Properties predicted by machine learning for materials that may not exist.

Q: What does ML-r2SCAN give for Mg2Ag4Au3Al [No. 115]?
A: The bare plasma frequency ω_pl is 6.9 eV.

Q: What does ML-r2SCAN+rVV10 give for a neutral S vacancy in YAg3P2S8 [No. 15] (S-rich)?
A: The defect formation energy is 1.4 eV.

Task: estimate the ML-r2SCAN+U result for Sr2AlGaO5 [Cmc21] (at 300 K).
Answer: lattice thermal conductivity without isotope scattering 4 W/(m·K)

Q: What does ML-r2SCAN+rVV10 give for amorphous Ge17Hf5Se51Te27 (remark: a learned potential made the glass)?
A: The E is 17 GPa.

Q: What does ML-r2SCAN+rVV10 give for Ba2OSe [No. 65]?
A: The hole effective mass m_h* is 0.9 m₀.

Q: What does ML-HSE06 with spin–orbit coupling give for the interface of AlP0.125As0.875 with Ge0.03125Si0.96875 on GaAs(001) (remark: this method failed a lab check)?
A: The conduction band offset E_c(Si0.96875Ge0.03125) − E_c(AlAs0.875P0.125) is -0.6 eV.

Task: estimate the ML-r2SCAN+rVV10 with HSE06 band edges result for the K2S(111) (Fm-3m)/Ba2PbO4(110) (I4/mmm) interface.
Answer: valence band offset E_v(K2S) − E_v(Ba2PbO4) 1.1 eV

Task: estimate the ML-r2SCAN+rVV10 result for BaZnSnSe4 [Ama2].
Answer: formation energy per atom -1.1 eV atom⁻¹